Estimated by a model fitted to DFT

Formula  Case  Functional  Result
bixbyite Y2O3  substitutional germanium on the yttrium sublattice next to a Sn_Y substitution  estimated HSE06  charge-conserving binding energy for Ge_Y(-1) + Sn_Y(+1) → Ge_Y–Sn_Y(0) 0.6 eV
β-Si3N4  interstitial Mn atom paired with the Mn_Si substitutional defect at nearest-neighbour distance  surrogate HSE06  binding energy for all-neutral constituents 3.57 eV
wurtzite AlN  I on N's site next to S on N's site  surrogate HSE06  neutral complex dissociation energy 0.25 eV
bixbyite Sc2O3  single In atom replacing Sc and one Cu atom in place of a host Sc atom side by side  estimated HSE06  binding energy associated with Cu_Sc(+1) + In_Sc(0) → Cu_Sc–In_Sc(+1) 0.23 eV